formula	method	remark	result
AgNbxSb1−xO3 (x = 0.75)–CaTiO3 heterointerface on a (001) Sr0.5Ca0.5TiO3 substrate	an ML model of a dielectric-dependent hybrid + SOC	this method failed a lab check	valence band offset of AgNb0.75Sb0.25O3 with respect to CaTiO3 0.71 eV
β-Al1.25In0.25Ga0.5O3–β-(AlxGa1−x)2O3 (x = 0.375) heterointerface on a (−201) β-Al0.75Ga1.25O3 substrate	an ML model of a dielectric-dependent hybrid + SOC	this method failed a lab check	valence band offset of β-Al1.25In0.25Ga0.5O3 with respect to β-Al0.75Ga1.25O3 0.07 eV
β-(InxGa1−x)2O3 (x = 0.125)–β-Sc2O3 heterointerface on a (−201) β-Al1.25In0.5Ga0.25O3 substrate	an ML model of a dielectric-dependent hybrid + SOC	this method failed a lab check	valence band offset of β-In0.25Ga1.75O3 with respect to β-Sc2O3 0.05 eV
KNbxSb1−xO3 (x = 0.5)–Ba0.5Pb0.5Sn0.25Ti0.75O3 heterointerface on a (001) KTa0.5Nb0.5O3 substrate	an ML model of a dielectric-dependent hybrid + SOC	this method failed a lab check	valence band offset of KNb0.5Sb0.5O3 with respect to Ba0.5Pb0.5Sn0.25Ti0.75O3 -0.93 eV
KTaxSb1−xO3 (x = 0.25)–BaxSr1−xTiO3 (x = 0.5) heterointerface on a (001) LSAT substrate	an ML model of a dielectric-dependent hybrid + SOC	this method failed a lab check	valence band offset of KTa0.25Sb0.75O3 with respect to Ba0.5Sr0.5TiO3 -1.09 eV
PbSn0.5Ti0.5O3/K0.5Na0.5SbO3 on PrScO3(001)	an ML model of a dielectric-dependent hybrid + SOC	this method failed a lab check	valence band offset of PbSn0.5Ti0.5O3 with respect to K0.5Na0.5SbO3 1.16 eV
AgNbO3–CaHfxTi1−xO3 (x = 0.25) heterointerface on a (001) LaAlO3 substrate	an ML model of a dielectric-dependent hybrid + SOC	this method failed a lab check	valence band offset of AgNbO3 with respect to CaHf0.25Ti0.75O3 1.22 eV
CaxPb1−xHfO3 (x = 0.5)–SrxPb1−xHfO3 (x = 0.5) heterointerface on a (001) NaNbO3 substrate	an ML model of a dielectric-dependent hybrid + SOC	this method failed a lab check	valence band offset of Ca0.5Pb0.5HfO3 with respect to Sr0.5Pb0.5HfO3 0.30 eV
SrSnxTi1−xO3 (x = 0.25)–BaxSr1−xTiO3 (x = 0.5) heterointerface on a (001) SrTiO3 substrate	an ML model of a dielectric-dependent hybrid + SOC	this method failed a lab check	valence band offset of SrSn0.25Ti0.75O3 with respect to Ba0.5Sr0.5TiO3 -0.36 eV
Ca0.5Pb0.5Zr0.5Hf0.5O3/KTaO3 on Ba0.5Sr0.5Sn0.25Ge0.75O3(001)	an ML model of a dielectric-dependent hybrid + SOC	this method failed a lab check	valence band offset of Ca0.5Pb0.5Zr0.5Hf0.5O3 with respect to KTaO3 1.27 eV
β-AlGaO3–β-Al0.5In0.25Ga1.25O3 heterointerface on a (−201) β-Al0.75In0.5Ga0.75O3 substrate	an ML model of a dielectric-dependent hybrid + SOC	this method failed a lab check	valence band offset of β-AlGaO3 with respect to β-Al0.5In0.25Ga1.25O3 -0.26 eV
PbTiO3–KTaxNb1−xO3 (x = 0.75) heterointerface on a (001) KNbO3 substrate	an ML model of a dielectric-dependent hybrid + SOC	this method failed a lab check	valence band offset of PbTiO3 with respect to KTa0.75Nb0.25O3 1.12 eV
Ba0.5Sr0.5Hf0.75Ti0.25O3–NaNbO3 heterointerface on a (001) KTa0.75Sb0.25O3 substrate	an ML model of a dielectric-dependent hybrid + SOC	this method failed a lab check	valence band offset of Ba0.5Sr0.5Hf0.75Ti0.25O3 with respect to NaNbO3 -0.31 eV
β-(InxGa1−x)2O3 (x = 0.125)–β-(AlxGa1−x)2O3 (x = 0.625) heterointerface on a (−201) β-Al1.25In0.5Ga0.25O3 substrate	an ML model of a dielectric-dependent hybrid + SOC	this method failed a lab check	valence band offset of β-In0.25Ga1.75O3 with respect to β-Al1.25Ga0.75O3 0.37 eV
Ba0.5Sr0.5Zr0.25Sn0.75O3/K0.5Na0.5NbO3 on NaTa0.75Nb0.25O3(001)	an ML model of a dielectric-dependent hybrid + SOC	this method failed a lab check	valence band offset of Ba0.5Sr0.5Zr0.25Sn0.75O3 with respect to K0.5Na0.5NbO3 -0.42 eV
NaSbO3–BaZrxGe1−xO3 (x = 0.75) heterointerface on a (001) NaTa0.75Nb0.25O3 substrate	an ML model of a dielectric-dependent hybrid + SOC	this method failed a lab check	valence band offset of NaSbO3 with respect to BaZr0.75Ge0.25O3 -0.71 eV
KTaxNb1−xO3 (x = 0.75)–PbZrxHf1−xO3 (x = 0.5) heterointerface on a (001) NdScO3 substrate	an ML model of a dielectric-dependent hybrid + SOC	this method failed a lab check	valence band offset of KTa0.75Nb0.25O3 with respect to PbZr0.5Hf0.5O3 -0.84 eV
YScO3–Ba0.5Sr0.5Sn0.25Ti0.75O3 heterointerface on a (001) Ba0.5Sr0.5Sn0.25Ge0.75O3 substrate	an ML model of a dielectric-dependent hybrid + SOC	this method failed a lab check	valence band offset of YScO3 with respect to Ba0.5Sr0.5Sn0.25Ti0.75O3 0.02 eV
β-AlGaO3–β-AlxIn1−xGaO3 (x = 0.75) heterointerface on a (010) β-In0.25Ga1.75O3 substrate	an ML model of a dielectric-dependent hybrid + SOC	this method failed a lab check	valence band offset of β-AlGaO3 with respect to β-Al0.75In0.25GaO3 0.00 eV
LaAlxLu1−xO3 (x = 0.25)–LaScO3 heterointerface on a (001) Sr0.5Pb0.5TiO3 substrate	an ML model of a dielectric-dependent hybrid + SOC	this method failed a lab check	valence band offset of LaAl0.25Lu0.75O3 with respect to LaScO3 0.46 eV
LaGaxIn1−xO3 (x = 0.25)–KNbO3 heterointerface on a (001) PbHf0.5Sn0.5O3 substrate	an ML model of a dielectric-dependent hybrid + SOC	this method failed a lab check	valence band offset of LaGa0.25In0.75O3 with respect to KNbO3 -0.18 eV
β-InScO3–β-(AlxGa1−x)2O3 (x = 0.375) heterointerface on a (001) β-Ga2O3 substrate	an ML model of a dielectric-dependent hybrid + SOC	this method failed a lab check	valence band offset of β-InScO3 with respect to β-Al0.75Ga1.25O3 0.35 eV
LuAlxSc1−xO3 (x = 0.5)–PbTiO3 heterointerface on a (001) SrTiO3 substrate	an ML model of a dielectric-dependent hybrid + SOC	this method failed a lab check	valence band offset of LuAl0.5Sc0.5O3 with respect to PbTiO3 -0.93 eV
β-Al0.75Ga1.25O3/β-Al1.5Ga0.5O3 on β-Al1.5In0.5O3(010)	an ML model of a dielectric-dependent hybrid + SOC	this method failed a lab check	valence band offset of β-Al0.75Ga1.25O3 with respect to β-Al1.5Ga0.5O3 0.18 eV
LaScO3–Sr0.5Pb0.5Zr0.75Ti0.25O3 heterointerface on a (001) LaGa0.5Sc0.5O3 substrate	an ML model of a dielectric-dependent hybrid + SOC	this method failed a lab check	valence band offset of LaScO3 with respect to Sr0.5Pb0.5Zr0.75Ti0.25O3 -0.89 eV
Ba0.5Sr0.5ZrO3/PbZr0.75Ti0.25O3 on SrZr0.5Hf0.5O3(001)	an ML model of a dielectric-dependent hybrid + SOC	this method failed a lab check	valence band offset of Ba0.5Sr0.5ZrO3 with respect to PbZr0.75Ti0.25O3 -1.26 eV
LaxBi1−xInO3 (x = 0.5)–YScO3 heterointerface on a (001) BaSn0.25Ti0.75O3 substrate	an ML model of a dielectric-dependent hybrid + SOC	this method failed a lab check	valence band offset of La0.5Bi0.5InO3 with respect to YScO3 0.67 eV
LaScO3/Ba0.5Sr0.5HfO3 on BaSn0.5Ti0.5O3(001)	an ML model of a dielectric-dependent hybrid + SOC	this method failed a lab check	valence band offset of LaScO3 with respect to Ba0.5Sr0.5HfO3 0.50 eV
KTaxNb1−xO3 (x = 0.25)–BaxSr1−xHfO3 (x = 0.5) heterointerface on a (001) CaZr0.5Ge0.5O3 substrate	an ML model of a dielectric-dependent hybrid + SOC	this method failed a lab check	valence band offset of KTa0.25Nb0.75O3 with respect to Ba0.5Sr0.5HfO3 0.14 eV
β-AlxIn1−xGaO3 (x = 0.75)–β-(AlxGa1−x)2O3 (x = 0.625) heterointerface on a (−201) β-Al0.25Ga1.75O3 substrate	an ML model of a dielectric-dependent hybrid + SOC	this method failed a lab check	valence band offset of β-Al0.75In0.25GaO3 with respect to β-Al1.25Ga0.75O3 0.36 eV
SrHfO3–SrHfxSn1−xO3 (x = 0.5) heterointerface on a (001) Sr0.5Pb0.5Zr0.75Ge0.25O3 substrate	an ML model of a dielectric-dependent hybrid + SOC	this method failed a lab check	valence band offset of SrHfO3 with respect to SrHf0.5Sn0.5O3 0.18 eV
CaTiO3/KTaO3 on PbZrO3(001)	an ML model of a dielectric-dependent hybrid + SOC	this method failed a lab check	valence band offset of CaTiO3 with respect to KTaO3 0.20 eV